Machine-learning estimates, not calculations

formula, space group, case, theory, remark, result
α-quartz silica, -, interstitial carbon adjacent to interstitial nitrogen, ML-HSE06 hybrid DFT, shallow levels aren't counted, ε(3-/-) − Ev 7.1 eV
bixbyite yttrium oxide, No. 206, "arsenic hopping between interstitial positions, q=+1", ML-predicted r2SCAN meta-GGA, -, migration barrier 1.2 eV
diamond-cubic Ge, Fd-3m, Si on Ge's site next to interstitial Na, estimated HSE06 hybrid DFT, -, "pair binding energy ((Si_Ge-Na_i)^+ from Si_Ge^0 + Na_i^+, > 0 is attractive) -0.01 eV"
cuprite cuprous oxide, No. 224, "iron hopping between interstitial positions, q=+3", ML-estimated r2SCAN meta-GGA, -, migration barrier 0.58 eV
4H-silicon carbide, -, chlorine atom occupying a silicon lattice site adjacent to a fluorine atom occupying a carbon lattice site, ML-estimated HSE06 hybrid DFT, -, "pair binding energy ((Cl_Si-F_C)^+ from Cl_Si^0 + F_C^+, > 0 is attractive) 3.1 eV"
indium phosphide, -, "yttrium hopping between interstitial positions, q=+3", estimated r2SCAN meta-GGA, -, migration barrier 1.53 eV
monoclinic hafnium oxide, No. 14, "tungsten hopping between interstitial positions, q=0", ML-predicted r2SCAN meta-GGA, -, migration barrier 2.83 eV
theta-alumina, -, barium atom occupying an aluminum lattice site adjacent to a magnesium atom occupying an aluminum lattice site, ML-HSE06 hybrid DFT, shallow levels aren't counted, ε(2-/-) − Ev 2.36 eV
rock-salt titanium carbide, No. 225, yttrium–vacancy pair moving on the carbon sublattice, estimated r2SCAN meta-GGA, -, migration barrier 4.78 eV
beta-silicon nitride, -, beryllium atom occupying a silicon lattice site adjacent to interstitial oxygen, surrogate HSE06 hybrid DFT, -, "pair binding energy (neutral defects, > 0 is attractive) 1.7 eV"
monoclinic gallium oxide, -, interstitial cobalt adjacent to interstitial chromium, ML-predicted HSE06 hybrid DFT, -, "pair binding energy (neutral defects, > 0 is attractive) 0.41 eV"
rutile titanium dioxide, -, rhenium atom occupying a titanium lattice site adjacent to a native titanium interstitial, estimated HSE06 hybrid DFT, shallow levels aren't counted, ε(+/2+) − Ev 2.95 eV